Properties predicted by machine learning for real and hypothetical materials (not calculations).

[ML-r²SCAN+rVV10] amorphous Te₀.₃₄S₀.₃₄Ge₀.₃₂ (remark: a learned potential made the glass): formation energy = -0.1 eV atom⁻¹
[ML-r²SCAN+rVV10] amorphous Ti63W19As10Nb8 oxide (remark: a learned potential made the glass): formation energy = -2.8 eV atom⁻¹
[ML-r²SCAN+rVV10] amorphous Si-N (6 at.% N, balance Si, density 2.383 g/cm³) (remark: a learned potential made the glass): formation energy = 0.2 eV atom⁻¹
[ML-r²SCAN+rVV10] amorphous Pb₀.₆₅Ti₀.₁₉Ge₀.₁₆O₁.₃₅ (remark: a learned potential made the glass): formation energy = -1.9 eV atom⁻¹
[ML-r²SCAN+rVV10] amorphous Si₀.₅₆Y₀.₁₈B₀.₁₆Al₀.₁O₁.₇₈ (remark: a learned potential made the glass): formation energy = -3.1 eV atom⁻¹
[ML-r²SCAN+rVV10] amorphous tantalum aluminum silicon oxynitride (Ta₀.₃₅Al₀.₃₄Si₀.₃₁O₁.₃₆₁N₀.₄₃) (remark: a learned potential made the glass): formation energy = -2.6 eV atom⁻¹
[ML-r²SCAN+rVV10] amorphous C-B-Si (22 at.% B and 20 at.% Si, balance C, density 2.629 g/cm³) (remark: a learned potential made the glass): formation energy = 0.4 eV atom⁻¹
[ML-r²SCAN+rVV10] amorphous lanthanum zirconium silicon oxynitride (La₀.₅₄Zr₀.₃₂Si₀.₁₄O₀.₉₉₅N₀.₄₉) (remark: a learned potential made the glass): formation energy = -2.9 eV atom⁻¹
[ML-r²SCAN+rVV10] amorphous Ta₀.₄₅Nb₀.₂₄Zr₀.₁₈Ge₀.₁₃O₂.₃₄ (remark: a learned potential made the glass): formation energy = -2.9 eV atom⁻¹
[ML-r²SCAN+rVV10] amorphous silicon-nitrogen-hydrogen (57 at.% Si, 26 at.% N and 17 at.% H, density 2.640 g/cm³) (remark: a learned potential made the glass): formation energy = -0.3 eV atom⁻¹
[ML-DFT (r2SCAN)] amorphous Fe₀.₃₆Co₀.₃₁Ni₀.₂B₀.₁₃ (remark: a learned potential made the glass): formation energy = 0.0 eV atom⁻¹
[ML-r²SCAN+rVV10] amorphous Si72B21Al7 oxynitride with 56% N (remark: a learned potential made the glass): formation energy = -1.8 eV atom⁻¹
[ML-r²SCAN+rVV10] amorphous Zr43Sr36Si21 oxide (remark: a learned potential made the glass): formation energy = -3.4 eV atom⁻¹
[ML-r²SCAN+rVV10] amorphous Al51B28Si21 oxynitride with 24% N (remark: a learned potential made the glass): formation energy = -2.5 eV atom⁻¹
[ML-r²SCAN+rVV10] amorphous La83Si17 oxide (remark: a learned potential made the glass): formation energy = -3.6 eV atom⁻¹
[ML-r²SCAN+rVV10] amorphous W₀.₅Sr₀.₄₁Y₀.₀₉O₂.₀₄ (remark: a learned potential made the glass): formation energy = -2.8 eV atom⁻¹